ML estimates for possibly hypothetical materials (not calculations):

BaTe2P in P4mm, #99; ML-r2SCAN+rVV10; estimated band gap: 0.0 eV
CaHg3Zn3O6(OH)Cl in P-3m1, #164; ML-HSE06+D3; estimated band gap: 2.5 eV
Cs3Tl3SnO8 in R-3m, #166; ML-DFT-r2SCAN; electron effective mass: 0.4 m_e
YScNi2Sb2 in Pm, #6; ML-DFT-r2SCAN; formation energy: -1.0 eV/atom